compound; symmetry; system; functional; remark; result
Al0.5In0.5As–GaAs heterointerface, (001) orientation, at the in-plane lattice constant of AlAs0.625Sb0.375; -; -; ML-HSE06+SOC; this method failed a lab check; CBM of GaAs relative to In0.5Al0.5As -0.26 eV
Y3Al5Co4SiIr; Cmmm; -; ML-r²SCAN; -; modulus of elasticity in shear 67 GPa
amorphous W66Ta32B2; -; -; ML-r²SCAN; a learned potential made the glass; density (d) 16.64 g/cc
CsCuZnP4; F222, #22; -; ML-HSE; -; heat of formation -0.32 eV/atom
Ba3MgIrO6; R-3c, #167; -; ML-r²SCAN; -; electron effective mass 6.4 m₀
ordered In0.2Al0.8Sb; Imm2, #44; Mg-on-In substitution; ML-r2SCAN+rVV10 with HSE06 band edges; further charges may be stable; transition level ε(0/−) measured from the VBM 0.02 eV
Pb(001) in contact with fluorite-type CaF2(110); -; -; ML-r2SCAN+rVV10 with HSE06 band edges; -; n-type SBH 4.46 eV
Ni4Pd; Cm; Ni and Pd on each other's sites, charge: 0; ML-r²SCAN; -; defect formation energy E_form of a closely spaced antisite pair -0.16 eV
Ti4WS10; P63/m, #176; -; ML-HSE; -; estimated band gap 0.00 eV
C10H10AlCl3CuF4N2Te2; P-1; -; ML-r2SCAN+rVV10; -; electron effective mass 16.0 m₀
diamond(110) with a Ta2Co overlayer; -; -; ML-r2SCAN with HSE06 band edges; this method failed a lab check; n-type SBH 4.34 eV
Ca3NiCu2; Pnma, #62; -; ML-r²SCAN; -; ρ(300 K) 25.3 μΩ-cm
K6NiCl8; I41/acd, #142; (101) surface; an ML model of the study of adsorption in HSE06+D4 (starting from r2SCAN's structures); -; adsorption energy E_ads of CO calculated using HSE06 with the D4 dispersion correction -0.46 eV
4H-SiC channel with an a-Ba2Sc2O5 dielectric; -; -; ML-r2SCAN with hybrid band edges; "a learned potential made the glass; this method failed a lab check"; CBM of Ba2Sc2O5 relative to 4H-SiC 0.21 eV
β-Al0.25In0.5Ga1.25O3–β-Al0.75In0.5Ga0.75O3 heterointerface, (001) orientation, at the in-plane lattice constant of β-In0.25Ga1.75O3; -; -; an ML model of a dielectric-dependent hybrid+SOC; this method failed a lab check; VBM of β-Al0.25In0.5Ga1.25O3 relative to β-Al0.75In0.5Ga0.75O3 0.09 eV
double-layer FeCl3; -; -; ML-r2SCAN+rVV10; this method failed a lab check; energy per unit area required to separate the layers 0.192 J/m²